Machine-learning estimates, not calculations

The Be_Hf-Si_Hf pair in HfZrO4 in Pc (an ordered alloy) was studied in surrogate HSE06, where its binding energy with pair and constituents neutral equals 1.3 eV.
Within estimated HSE06, Lu replacing a B atom beside La in place of one B atom in cubic BAs is found to have a binding energy of the complex formed via La_B(0) + Lu_B(0) → La_B–Lu_B(0) of 0.03 eV.
Al on Cd's site next to Cl on Te's site in zinc-blende CdTe was studied in surrogate HSE06, where its binding energy for E_F pinned at the conduction band's bottom equals 0 eV.
Within ML-HSE06, La on Zr's site next to Li on Zr's site in m-ZrO2 is found to have a binding energy (positive if they attract) (La_Zr(0) + Li_Zr(+1) → La_Zr–Li_Zr(+1)) of 1.3 eV.
A complex of Si on the N sublattice and the O_i defect at nearest-neighbour separation in wurtzite AlN was studied in estimated HSE06, where its binding energy (positive if they attract) (Si_N(+4) + O_i(+1) → Si_N–O_i(+5)) equals 3.5 eV.
Ta at a site normally held by Zn adjacent to substitutional Cu on the Zn site in sphalerite ZnSe was studied in ML-estimated HSE06 (remark: shallow levels aren't counted), where its +1/0 charge-state transition energy above the VBM equals 0.24 eV.
Within surrogate HSE06, the Cu interstitial next to one O atom in an interstitial position in alpha-Al2O3 is found to have an energy lowering upon pairing, Cu_i(+2) + O_i(0) → Cu_i–O_i(+2) of 0.39 eV.
Within ML-HSE06, Au on C's site next to Pt on C's site in cubic diamond (C) is found to have a complex binding energy, Au_C(0) + Pt_C(0) → Au_C–Pt_C(0) of 5.3 eV.